## X₁-La₂SiO₅(100)/cubic In₂O₃(100) heterostructure
ML-r²SCAN+rVV10 with HSE06 band edges results
VBO (film − the substrate): 0.06 eV